Machine-learning estimates, not calculations

## CaF2(111) on ZnSe(111)A
ML-r2SCAN+rVV10 results
work of separation: 0.7 J/m²

## P3112 V6C5(0001) on Fm-3m Al(111)
ML-r2SCAN+rVV10 results
work of separation: 4.1 J/m²